Estimates for ideal, clean interfaces

At the ML-predicted r2SCAN+rVV10 level, RbHoO₂(0001) (R-3m)/MoSe₂(0001) (P6₃/mmc) shows a work of separation of 0.34 J/m².
According to ML-predicted r2SCAN+rVV10, Pm-3m MgAu(110) on I4/mcm Mo5Si3(110) has a work of separation of 2.56 J/m².